# Predictions of a model fitted to DFT for known or invented materials (not simulated directly)

Calculations on Al2Ru6H (P-1, triclinic) with ML-DFT (r2SCAN) yield a bulk elastic modulus of 258 GPa. Calculations on Cs2Ca2NpS6 (C2/m, monoclinic) with ML-r2SCAN+rVV10 yield a bulk elastic modulus of 30.0 GPa. Calculations on ScCoRuPt (P4_2/mmc, tetragonal) with ML-DFT (r2SCAN) yield a bulk elastic modulus of 182 GPa. With ML-DFT (r2SCAN), we obtain for Sr2H3F (Pmc2_1, orthorhombic) a bulk elastic modulus of 42.4 GPa. With ML-DFT (r2SCAN), we obtain for IrAg8Ge8Si7P24 (Cm) a bulk elastic modulus of 86 GPa. With ML-DFT (r2SCAN), we obtain for CuZn4S5 (P-4m2) a bulk elastic modulus of 80 GPa. With ML-r2SCAN+U, we obtain for Cu24Fe2O15 (C2, monoclinic) a bulk elastic modulus of 82 GPa. Calculations on ordered KNa1.75Li0.25AlH6 (Fm-3m, cubic) with ML-DFT (r2SCAN) yield a bulk elastic modulus of 27.6 GPa. With ML-DFT (r2SCAN), we obtain for BaZnHf2N4 (Cmcm) a bulk elastic modulus of 171 GPa. Calculations on Ca3InRuVO9 (P63mc) with ML-DFT (r2SCAN) yield a bulk elastic modulus of 125 GPa. Calculations on TaRh8Au3Se16 (I4/mmm, tetragonal) with ML-DFT (r2SCAN) yield a bulk elastic modulus of 104 GPa. Calculations on ErCu3Be2 (Imma, orthorhombic) with ML-DFT-PBEsol yield a bulk elastic modulus of 124 GPa. Calculations on ordered Ba0.5Sr0.5Ga2 (Imm2, orthorhombic) with ML-DFT (r2SCAN) yield a bulk elastic modulus of 42.1 GPa. With ML-DFT (r2SCAN), we obtain for Cl3BiTe2 (Cmmm, orthorhombic) a bulk elastic modulus of 20.1 GPa. With ML-DFT (r2SCAN), we obtain for Y4Co7Sn6 (Im-3m, cubic) a bulk elastic modulus of 93 GPa. Calculations on Sc3Al3Tb (Cmcm, orthorhombic) with ML-DFT (r2SCAN) yield a bulk elastic modulus of 72 GPa.